Estimated by a model fitted to DFT

ML-estimated r²SCAN+rVV10 gives P63/m Nb3Te4 (10-10) deposited on C2/c BiVO4 (010) (remark: this method failed a lab check: work of separation) a work of separation of 1.26 J/m².